Surrogate-model predictions

| formula | method | remark | interfacial work of separation [J/m²] |
|---|---|---|---|
| fcc Ac(111) on a rhombohedral Bi(01-12) substrate | ML-predicted r2SCAN+rVV10 | - | 1.8 |
| hexagonal Ti5Si3(10-10) on a cubic Cu3VS4(110) substrate | ML-predicted r2SCAN+rVV10 | this method failed a lab check: work of separation | 2.6 |
| bcc Ta(110) on a perovskite Ti3AlC(100) substrate | ML-predicted r2SCAN+rVV10 | - | 4.3 |
| hexagonal Re(10-10) on a TaN(10-11) (P-6m2) substrate | ML-predicted r2SCAN+rVV10 | - | 5.1 |
| tetragonal Nb5Se4(110) on a tetragonal PdHg(101) substrate | ML-predicted r2SCAN+rVV10 | - | 1.2 |
| hexagonal Re(10-11) on a wolframite NiWO4(120) substrate | ML-predicted r2SCAN+rVV10 | this method failed a lab check: work of separation | 2.3 |
| bcc Mo(110) on a monoclinic HgCdO2(11-1) substrate | ML-predicted r2SCAN+rVV10 | this method failed a lab check: work of separation | 2.9 |
| polar orthorhombic hafnia-type ZrO2(110)/La(111) interface | ML-predicted r2SCAN+rVV10 | this method failed a lab check: a work of adhesion's change between two substrates | 1.8 |
| orthorhombic NiGe(101) on a cubic PbS(100) substrate | ML-predicted r2SCAN+rVV10 | this method failed a lab check: work of separation | 1.2 |
| P-6m2 WN(10-10) on P42/mnm MnF2(101) | ML-predicted r2SCAN+rVV10 | this method failed a lab check: work of separation | 1 |
| Ta2O5(111)/Li(110) interface | ML-predicted r2SCAN+rVV10 | this method failed a lab check: a work of adhesion's change between two substrates | 1.9 |
| MgO(110)/Ni(001) interface | ML-predicted r2SCAN+rVV10 | this method failed a lab check: a work of adhesion's change between two substrates | 2.4 |
| cubic Mo3Ga(110) on a cubic Sc2O3(110) substrate | ML-predicted r2SCAN+rVV10 | this method failed a lab check: work of separation | 2 |
| hexagonal MgB2(10-11) on a hexagonal TaB2(0001) substrate | ML-predicted r2SCAN+rVV10 | - | 4.1 |
| fluorite-type NiSi2(111) on a B2 HoMg(100) substrate | ML-predicted r2SCAN+rVV10 | - | 3.1 |
| hexagonal Hf(10-10) on an orthorhombic NiGe(001) substrate | ML-predicted r2SCAN+rVV10 | - | 3.8 |
| I4/m Ta4N5(001) on Fm-3m SnTe(100) | ML-predicted r2SCAN+rVV10 | this method failed a lab check: work of separation | 1.2 |
| trigonal PtSe2(0001) on a cubic Rb2PbCl6(111) substrate | ML-predicted r2SCAN+rVV10 | this method failed a lab check: work of separation | 0.3 |
| cubic AcH2(110) on a tetragonal RuIn3(101) substrate | ML-predicted r2SCAN+rVV10 | this method failed a lab check: work of separation | 1.8 |
| tetragonal CoPt(001) on an orthorhombic PtO2(100) substrate | ML-predicted r2SCAN+rVV10 | this method failed a lab check: work of separation | 3.7 |
| tetragonal TiAlN2(001) [rock salt (100)] on a spinel MgIn2S4(100) substrate | ML-predicted r2SCAN+rVV10 | this method failed a lab check: work of separation | 1.3 |
| orthorhombic PbBr2(001) on a hexagonal BaAgSb(0001) substrate | ML-predicted r2SCAN+rVV10 | - | 0.8 |
| cubic AlAs(100) on a tetragonal Sr3Ti2O7(001) substrate | ML-predicted r2SCAN+rVV10 | - | 1.7 |
| cubic DyH2(111) on a tetragonal Ca2ZnN2(110) substrate | ML-predicted r2SCAN+rVV10 | this method failed a lab check: work of separation | 1.1 |
| cubic YB12(110) on a tetragonal Pd4S(100) substrate | ML-predicted r2SCAN+rVV10 | - | 3.6 |
| hexagonal Nb3S4(10-10) on a tetragonal Bi2O2Se(103) substrate | ML-predicted r2SCAN+rVV10 | this method failed a lab check: work of separation | 1.4 |
| hexagonal Zn(0001) on a tetragonal ZnSnAs2(110) substrate | ML-predicted r2SCAN+rVV10 | this method failed a lab check: work of separation | 0.8 |
| tetragonal Ta2Se(001) on an orthorhombic BaPd(010) substrate | ML-predicted r2SCAN+rVV10 | - | 0.8 |
| P4/mbm Mo3B2(100) on Fm-3m Al(110) | ML-predicted r2SCAN+rVV10 | - | 4.4 |
| cubic SnF3(110) on a rhombohedral Ba2BiSbO6(10-14) substrate | ML-predicted r2SCAN+rVV10 | - | 0.8 |
| P63/mmc Nb2GaC(0001) on Fm-3m Pd(100) | ML-predicted r2SCAN+rVV10 | - | 5.5 |
| cubic Fe(100) on a monoclinic YTaO4(001) substrate | ML-predicted r2SCAN+rVV10 | this method failed a lab check: work of separation | 1.5 |